Predictions of a model fitted to DFT for possibly hypothetical materials:

| compound | symmetry | method | mean electron effective mass [electron masses] |
|---|---|---|---|
| K$_{5}$MnF$_{7}$ | Pna2$_{1}$ | ML-r2SCAN+U | 0.58 |
| SrMoON2 | P1 | ML-r²SCAN | 0.86 |
| Cu$_{2}$ZnO$_{4}$ | P$\bar{1}$ | ML-r²SCAN | 1.44 |
| KTlCa$_{2}$Cl$_{6}$ | R3 | ML-r2SCAN+rVV10 | 1.47 |
| Sr3MgTa2O9 | P21/c | ML-r²SCAN | 1.07 |
| KCo$_{2}$S$_{3}$ | R$\bar{3}$m | ML-r²SCAN | 0.90 |
| Ac$_{2}$Mg$_{2}$Ge$_{2}$S$_{4}$O$_{7}$ | Immm | ML-r²SCAN | 0.55 |
| Rb$_{2}$MgTe$_{2}$ | Ibam | ML-r2SCAN+rVV10 | 0.254 |
| Dy2O2(SeO4) | C2/c | ML-r²SCAN | 0.63 |
| TiIn$_{4}$Cu$_{2}$P$_{2}$S$_{5}$ | P$\bar{4}$m2 | ML-r²SCAN | 0.66 |
| C$_{22}$H$_{18}$O$_{8}$Zn | Cm | ML-r2SCAN+rVV10 | 6.3 |
| Bi$_{2}$Te$_{2}$Se | P2$_{1}$/m | ML-r2SCAN+rVV10 | 0.222 |
| orthorhombic AgInSe$_{2}$ | - | ML-r2SCAN+rVV10 | 0.084 |
| Rb9La3Sc2F24 | C2 | ML-r²SCAN | 3.6 |
| CuPaO$_{3}$ | C2/m | ML-r²SCAN | 11.0 |
| Li$_{11}$H$_{22}$O$_{18}$ | P6$_{3}$/mmc | ML-r²SCAN | 5.7 |
| CsZnAs3O9 | Pnma | ML-r²SCAN | 0.48 |
| C$_{20}$H$_{24}$As$_{2}$Cl$_{2}$O$_{4}$Cr$_{4}$ | P$\bar{1}$ | ML-r2SCAN+rVV10 | 11.3 |
| NaK2OBr | P4/mmm | ML-r2SCAN+rVV10 | 0.38 |
| RbLiHPO$_{3}$ | C2 | ML-r2SCAN+rVV10 | 1.14 |
| K$_{2}$NiPd$_{2}$O$_{4}$ | Fmmm | ML-r²SCAN | 4.8 |
| CuZnO$_{2}$ | Cmmm | ML-r2SCAN+U | 1.29 |
| K3Tb(PO4)2 | P-3m1 | ML-r²SCAN | 0.56 |
| Rb$_{4}$PbI$_{3}$Br$_{3}$ | P1 | ML-r2SCAN+rVV10 | 1.05 |